Estimated by a model fitted to DFT

With ML-HSE06, we obtain for C migration by the vacancy mechanism in ZnTe (F-43m) (zinc-blende, on Te's site, paired with a vacancy of Te, charge -2) an energy barrier for diffusion (excluding formation) of 2.24 eV. With estimated HSE06, we obtain for diffusing Co interstitials in charge state +3 in La2O3 (hexagonal) a hopping barrier for long-range diffusion of 1.34 eV. Calculations on As on C's site next to interstitial Li in 3C-SiC with ML-predicted HSE06 yield a reaction energy gain for As_C(+1) + Li_i(+1) → As_C–Li_i(+2) of -0.27 eV. With ML-predicted HSE06, we obtain for I on N's site next to interstitial Fe in β-Si3N4 a binding energy for E_F pinned at the valence band's top of -1.88 eV. Calculations on a complex of W at an Al site and Zr on the Al site in theta-Al2O3 (C2/m) with ML-predicted HSE06 yield a binding energy of the +2 complex of -0.3 eV. With ML-HSE06, we obtain for a complex of Cd substituting for W and Ga on the Se site in bulk 2H-WSe2 (remark: shallow levels aren't counted) a transition level above valence band (0/-1) of 0.58 eV. With estimated hybrid DFT (HSE06), we obtain for a pair made of vanadium at an interstitial site and Si replacing Zr in monoclinic zirconia an E<sub>bind</sub> (energy cost of separating the pair) for Fermi level at the host's own trapped hole's level of 0.77 eV. Calculations on the 1NN complex of Y at a site normally held by Sn with the W-on-Sn substitution in rutile SnO2 with ML-estimated HSE06 yield an equilibrium binding energy at mid-gap of 1.26 eV.